Estimated by a model fitted to DFT

Within ML-predicted r²SCAN+rVV10, AuSn(10$\bar{1}$1) on a Pd$_{2}$B(110) substrate is found to have a work of separation of 2.28 J/m².

Within ML-predicted r²SCAN+rVV10, Pt$_{2}$Si$_{3}$(0001) on a MnSb(10$\bar{1}$0) substrate is found to have a work of separation of 1.81 J/m².

Within ML-predicted r²SCAN+rVV10, ThRh$_{3}$(111) on a BaAgSb(0001) substrate (remark: this method failed a lab check: work of separation) is found to have a work of separation of 0.91 J/m².

Within ML-predicted r²SCAN+rVV10, Cr(100) on a Rh(111) substrate is found to have a work of separation of 4.68 J/m².

YSi(010) on a HfTe$_{2}$(0001) substrate was studied in ML-predicted r²SCAN+rVV10, where its work of separation equals 1.21 J/m².

Within ML-predicted r²SCAN+rVV10, ScSe(100) on a Cu$_{2}$ZnSiTe$_{4}$(001) substrate (remark: this method failed a lab check: work of separation) is found to have a work of separation of 0.46 J/m².

Within ML-predicted r²SCAN+rVV10, LuVO$_{4}$(110) on a rhombohedral Ga$_{2}$O$_{3}$(10$\bar{1}$1) substrate is found to have a work of separation of 1.11 J/m².

Pm-3m SrTl(100) on P21 HfZrO4(001) [ferroelectric hafnia (100)] was studied in ML-predicted r²SCAN+rVV10 (remark: this method failed a lab check: work of separation), where its work of separation equals 1.42 J/m².

Within ML-predicted r²SCAN+rVV10, Pt$_{3}$Te$_{4}$(0001) on a BeS(111)A substrate (remark: this method failed a lab check: work of separation) is found to have a work of separation of 0.38 J/m².

Within ML-predicted r²SCAN+rVV10, Pm-3m VRh3(100) on P4/nmm SmSF(001) (remark: this method failed a lab check: work of separation) is found to have a work of separation of 2.63 J/m².

P-6m2 TaN(10-10) on Pnma BaH2(100) was studied in ML-predicted r²SCAN+rVV10 (remark: this method failed a lab check: work of separation), where its work of separation equals 1.29 J/m².

Nb$_{5}$Si$_{3}$(110) on a Mo(110) substrate was studied in ML-predicted r²SCAN+rVV10, where its work of separation equals 4.81 J/m².

Within ML-predicted r²SCAN+rVV10, the interface between Ni(001) and LaGaO$_{3}$(120) (remark: this method failed a lab check: a work of adhesion's change between two substrates) is found to have a work of separation of 1.81 J/m².

Cs(100) on a CaAg(001) substrate was studied in ML-predicted r²SCAN+rVV10, where its work of separation equals 0.5 J/m².

Within ML-predicted r²SCAN+rVV10, ZrMo$_{2}$(111) on a MgI$_{2}$(0001) substrate (remark: this method failed a lab check: work of separation) is found to have a work of separation of 0.6 J/m².

Within ML-predicted r²SCAN+rVV10, V$_{3}$B$_{4}$(001) on an YSb(100) substrate is found to have a work of separation of 3.08 J/m².

Within ML-predicted r²SCAN+rVV10, Cmcm TiSi2(001) on P6/mmm NbB2(0001) is found to have a work of separation of 4.59 J/m².

Within ML-predicted r²SCAN+rVV10, F-43m ZnS(110) on I4/mmm Dy2O2Te(101) is found to have a work of separation of 0.62 J/m².

Within ML-predicted r²SCAN+rVV10, Zr$_{3}$AlN(001) on a Li(110) substrate is found to have a work of separation of 1.8 J/m².

Within ML-predicted r²SCAN+rVV10, PbS(110) on a MgF$_{2}$(110) substrate is found to have a work of separation of 0.36 J/m².

Within ML-predicted r²SCAN+rVV10, TbTe(100) on a ScGe$_{2}$(010) substrate is found to have a work of separation of 1.32 J/m².

Within ML-predicted r²SCAN+rVV10, MoP(10$\bar{1}$0) on a t-HfO$_{2}$(101) substrate (remark: this method failed a lab check: work of separation) is found to have a work of separation of 1.1 J/m².

Within ML-predicted r²SCAN+rVV10, NbGa$_{3}$(001) on a GaSb(100) substrate (remark: this method failed a lab check: work of separation) is found to have a work of separation of 1.74 J/m².

Within ML-predicted r²SCAN+rVV10, the interface between Bi(0001) and Ti-terminated Ti$_{3}$SiC$_{2}$(0001) (remark: this method has passed no lab check, and failed one on pairs that react) is found to have a work of separation of 2.23 J/m².